Predictions of a model fitted to DFT for known or invented materials.

We ran ML-PBEsol on an Al₅Te(101̄0) slab in P6/mmm, #191 and found that its work function is 4.14 eV.